Estimates from a network trained on simulations for known or invented materials (not simulated directly)

[ML-r2SCAN with HSE06 band edges] CaGa2O4 (space group Pna21), Cl on O's site (remark: further charges may be stable): (0/-) charge transition level above the VBM = 4.38 eV
[ML-HSE06 + SOC] Si0.96875Ge0.03125/Ge interface, pseudomorphic on Ge(001) (remark: this method failed a lab check): conduction-band offset (second layer minus the first layer) = 0.75 eV
[ML-r²SCAN] SrB12Zn2TcO24 (space group P1): bulk elastic modulus = 54 GPa
[ML-r²SCAN] Au4Rh15Pt6Fe5 (space group I4/mmm): estimated E_gap = 0.00 eV
[ML-r2SCAN+U, with HSE06's ε∞] Ca5Si2MoO11 (space group P2_1): static relative permittivity = 12.6
[ML-HSE06 + SOC] InP/In0.375Al0.625As0.4375Sb0.5625 interface, pseudomorphic on GaP(001) (remark: this method failed a lab check): conduction-band offset (second layer minus the first layer) = 0.02 eV
[ML-r2SCANh] Ti2SrCs2O6 (space group P1): static relative permittivity = 12.0
[ML-r²SCAN] HfZn2Sc (space group I4/mmm): bulk elastic modulus = 100 GPa
[ML-r²SCAN] ZnPt2Ca2 (space group C2/c): electron-phonon resistivity at 300 K = 19.2 micro-ohm cm
[ML-r2SCAN with HSE06's shift] melt-quenched amorphous Si-Al-La-O-N (cation ratio Si:Al:La = 59:23:18, N/(N+O) = 0.61) (remark: a learned potential made the glass; this method failed a lab check): estimated Eg (Tauc) = 4.49 eV
[ML-r2SCAN with HSE06 band edges] ZnS (zinc sulfide) (space group P6_3mc), Fe on the Zn site, in the growth that favours it most (remark: further charges may be stable): energy of defect formation with the Fermi level at the gap centre = 0.26 eV
[ML-r²SCAN] SmNbO4 (space group C2/c), at 300 K: isotopically pure lattice thermal conductivity = 4.2 W m⁻¹ K⁻¹
[ML-RPBE] In4Mg3La(0001) (space group P-3m1): ΔE_H (RPBE) = 0.08 eV
[ML-r²SCAN] SnAl3N (space group Pm-3m), paired Al-on-Sn and Sn-on-Al antisites, charge: 0: energy cost of swapping two nearby atoms = 0.89 eV
[ML-HSE06 + SOC] Zn0.125Cd0.625Mg0.25Te/In0.4375Al0.3125Ga0.25As0.0625Sb0.9375 interface, pseudomorphic on In0.625Al0.375Sb(001) (remark: this method failed a lab check): conduction-band offset (second layer minus the first layer) = -0.39 eV
[ML-r²SCAN] La2MnSbAu2 (space group P6_3/mmc), paired Au-on-La and La-on-Au antisites, charge: 0: energy cost of swapping two nearby atoms = 3.45 eV